ML-r²SCAN gives a neutral vacancy on the U sublattice (V_U) in UCuMn₄ (P6̄2m) (under uranium-rich conditions) a formation energy of 2.45 eV.

ML-r²SCAN gives a neutral vacancy on the Sb sublattice (V_Sb) in Ba₅Bi₅Sb₂ (C2/m) (under antimony-rich conditions) a formation energy of 0.65 eV.

ML-r2SCAN+rVV10 predicts that a neutral Sb vacancy in SbAsSe3 (Pnma) (Sb-rich) has a formation energy of 1.75 eV.

ML-r²SCAN predicts that a neutral Ir vacancy in ScIr3B4 (P63/m) (Ir-rich) has a formation energy of 3.18 eV.

ML-r2SCAN+rVV10 predicts that a neutral Te vacancy in V7Fe9Te7PS3 (F-43m) (Te-rich) has a formation energy of 3.26 eV.

ML-r²SCAN predicts that a neutral Te vacancy in Cu2B2TeS3 (C2) (Te-rich) has a formation energy of 2.00 eV.

ML-r²SCAN predicts that a neutral Zr vacancy in Zr6CuSn (Pm-3) (Zr-rich) has a formation energy of 1.95 eV.

ML-r²SCAN gives a neutral vacancy on the Ba sublattice (V_Ba) in BaCa₂Pd₂Pt₇ (R3̄m) (under barium-rich conditions) a formation energy of 3.88 eV.

ML-r²SCAN gives a neutral Au vacancy in PtAu2Sn4 (R-3m) (Au-rich) a formation energy of 0.80 eV.

ML-r²SCAN gives a neutral vacancy on the Ga sublattice (V_Ga) in GaPb (P2₁3) (under gallium-rich conditions) a formation energy of 0.16 eV.

ML-r²SCAN predicts that a neutral vacancy on the Ni sublattice (V_Ni) in TiFe₅SiNi₇Ge (P3̄m1) (under nickel-rich conditions) has a formation energy of 0.80 eV.

ML-r²SCAN gives a neutral vacancy on the O sublattice (V_O) in Na₄SiAg₂SeO₈ (P1̄) (under oxygen-rich conditions) a formation energy of 1.77 eV.